Estimated by a model fitted to DFT

compound & functional & remark & work of separation [J/m²] \\
\hline
Pnma TlF$_3$(101)/Fm$\bar{3}$m SnTe(111) junction & surrogate r2SCAN+rVV10 & - & 1.92 \\
P6$_3$mc AlN(10$\bar{1}$0)/Pnma LaLuO$_3$(111) junction & surrogate r2SCAN+rVV10 & - & 1.96 \\
tetragonal K2PtCl4 (001) covered by cubic Pd (100) & surrogate r2SCAN+rVV10 & this method failed a lab check: work of separation & 0.28 \\
I4/mmm Pr2O2Te(101) on F-43m GaAs(111)B & surrogate r2SCAN+rVV10 & - & 1.02 \\